Properties predicted by machine learning for real and hypothetical materials.

ML-r2SCAN predicts that Ca2Pr2Mg4Bi4O15 in P-1 has a B of 87 GPa.
ML-r2SCAN predicts that LaZr2Fe9 in R-3m has a B of 125 GPa.
ML-r2SCAN+U predicts that Ca3Sc2GaOs3O18 in R-3m has a B of 109 GPa.
ML-r2SCAN predicts that BiAlGe6O16 in Pmmn has a B of 236 GPa.
ML-r2SCAN predicts that SrNi2Cu in R-3m has a B of 77 GPa.
ML-r2SCAN+rVV10 predicts that NaSiSe2 in C2/m has a B of 22 GPa.
ML-r2SCAN gives Si4Co2AuGa in R-3m a B of 155 GPa.
ML-r2SCAN gives Zr6AgSb2 in P-62m a B of 115 GPa.
ML-r2SCAN+rVV10 gives NaGaCl4 in Pnma a B of 15 GPa.
ML-r2SCAN+rVV10 gives Dy6NiTe2 in P-62m a B of 65 GPa.
ML-r2SCAN gives Ca2IrTe in Amm2 a B of 50 GPa.
ML-r2SCAN predicts that BaSr2Pt in R3m has a B of 14 GPa.
ML-r2SCAN gives La3Zn3Ga2Te4Pd20 in I4/mmm a B of 105 GPa.
ML-r2SCAN predicts that Ag2La2ZrS6 in P-31m has a B of 57 GPa.
ML-r2SCAN gives BaY5Zn22In2 in I4/mmm a B of 75 GPa.
ML-r2SCAN gives CaMg2Au in Cmcm a B of 47 GPa.
ML-r2SCAN+U gives RaCr(PO4)2 in C2/m a B of 67 GPa.
ML-r2SCAN predicts that Y2Co2Ge2C in C2/m has a B of 113 GPa.
ML-r2SCAN gives Fe4PtAl in P4/mmm a B of 171 GPa.
ML-r2SCAN predicts that Sc2Se2S in Cmcm has a B of 73 GPa.
ML-r2SCAN predicts that SrMgAgIr2 in Imm2 has a B of 101 GPa.
ML-r2SCAN+U gives CoGeO3 (cobalt metagermanate) in C2/c a B of 132 GPa.
ML-r2SCAN+rVV10 predicts that TlNbSe3 in P21/c has a B of 27 GPa.
ML-r2SCAN gives OsC2 in Pmmn a B of 329 GPa.